ML-r2SCAN meta-GGA predicts that CuGa2Nb in Ama2 has a binding energy per atom relative to free atoms (SOC included) of 4.21 eV atom⁻¹.
ML-r2SCAN+rVV10 gives BaIn2Te4 in Cccm a binding energy per atom relative to free atoms (SOC included) of 3.24 eV atom⁻¹.
ML-r2SCAN meta-GGA gives Ba2KS10Ta3 in Ccce a binding energy per atom relative to free atoms (SOC included) of 5.15 eV atom⁻¹.
ML-r2SCAN meta-GGA predicts that Ir3YZn2 in Cmmm has a binding energy per atom relative to free atoms (SOC included) of 4.87 eV atom⁻¹.
ML-r2SCAN meta-GGA predicts that La4FeAl3 in Pmm2 has a binding energy per atom relative to free atoms (SOC included) of 4.07 eV atom⁻¹.
ML-r2SCAN meta-GGA predicts that AgAl4Ca2Pt3 in P4/mmm has a binding energy per atom relative to free atoms (SOC included) of 4.59 eV atom⁻¹.
ML-r2SCAN meta-GGA gives FeP6Pt5 in Immm a binding energy per atom relative to free atoms (SOC included) of 4.71 eV atom⁻¹.
ML-r2SCAN meta-GGA gives CuGa2Ti3 in P4/mmm a binding energy per atom relative to free atoms (SOC included) of 4.32 eV atom⁻¹.